Estimated by a model fitted to DFT

ML-predicted r2SCAN+rVV10 gives Fd-3m Ge(110) on R-3m NaN3(11-20) a separation work of 0.48 J/m2. ML-predicted r2SCAN+rVV10 predicts that a film of α-Li3N (10-10) on orthorhombic ZnAs (100) has a separation work of 0.74 J/m2. ML-predicted r2SCAN+rVV10 gives P-3m1 Ta2C(0001) on P63/mmc Cd(10-10) a separation work of 3.33 J/m2. ML-predicted r2SCAN+rVV10 gives R-3m RbHoS2(0001) on P-31m CaSb2O6(10-11) a separation work of 0.41 J/m2. ML-predicted r2SCAN+rVV10 gives a film of tetragonal NdOBr (001) on cubic KCl (100) a separation work of 0.16 J/m2. ML-predicted r2SCAN+rVV10 predicts that the Ni (111)/Li2CO3 (001) interface (remark: this method failed a lab check: a work of adhesion's change between two substrates) has an ideal work of separation (W_sep) of 0.5 J/m2. ML-predicted r2SCAN+rVV10 gives a film of tetragonal TiAl3 (112) on tetragonal KAgO (101) (remark: this method failed a lab check: work of separation) a separation work of 1.58 J/m2. ML-predicted r2SCAN+rVV10 gives a film of cubic Laves phase LuIr2 (100) on NiAs-type RhTe (10-10) a separation work of 2.16 J/m2. ML-predicted r2SCAN+rVV10 gives a film of MgCu2-type HfMo2 (110) on hexagonal CdS (11-20) (remark: this method failed a lab check: work of separation) a separation work of 2.44 J/m2. ML-predicted r2SCAN+rVV10 gives the Al (111)/Nb2C (01−11) interface (remark: this method has passed no lab check, and failed one on pairs that react) an ideal work of separation (W_sep) of 3.07 J/m2. ML-predicted r2SCAN+rVV10 gives a film of tetragonal TiAl3 (101) on tetragonal Ta5Ge3 (110) a separation work of 4.28 J/m2. ML-predicted r2SCAN+rVV10 predicts that a film of orthorhombic TlAgTe (100) on tetragonal AgLaOS (001) has a separation work of 1.12 J/m2. ML-predicted r2SCAN+rVV10 predicts that the Au (111)/N-terminated Ti3AlN (001) interface (remark: this method has passed no lab check, and failed one on pairs that react) has an ideal work of separation (W_sep) of 2.57 J/m2. ML-predicted r2SCAN+rVV10 gives I41/a SrMoO4(112) on C2/c LuNbO4(010) a separation work of 1.02 J/m2. ML-predicted r2SCAN+rVV10 gives a film of cubic ThN (111) on rutile-type RuO2 (100) a separation work of 6.24 J/m2. ML-predicted r2SCAN+rVV10 predicts that the TiAl (101)/Al-terminated AlB2 (0001) interface (remark: this method has passed no lab check, and failed one on pairs that react) has an ideal work of separation (W_sep) of 3.15 J/m2. ML-predicted r2SCAN+rVV10 gives a film of cubic NbC (100) on tetragonal ScVO4 (110) (remark: this method failed a lab check: work of separation) a separation work of 1.19 J/m2. ML-predicted r2SCAN+rVV10 gives P63/mmc Ti(10-10) on P63/mmc TaS2(0001) a separation work of 3.27 J/m2. ML-predicted r2SCAN+rVV10 gives a film of cubic TiIr3 (110) on orthorhombic CoB (210) a separation work of 4.69 J/m2. ML-predicted r2SCAN+rVV10 predicts that a film of C49 ZrSi2 (010) on cubic RuAl (100) has a separation work of 6.49 J/m2. ML-predicted r2SCAN+rVV10 predicts that a film of cubic PbTe (100) on matlockite-type PbBrF (001) has a separation work of 0.24 J/m2. ML-predicted r2SCAN+rVV10 gives Im-3m Nb(100) on Fm-3m TbAs(100) a separation work of 2.4 J/m2. ML-predicted r2SCAN+rVV10 predicts that a film of cubic Si (100) on cubic RbI (110) has a separation work of 0.37 J/m2. ML-predicted r2SCAN+rVV10 predicts that a film of NaCl-type LiI (110) on half-Heusler LiAlGe (110) has a separation work of 0.68 J/m2.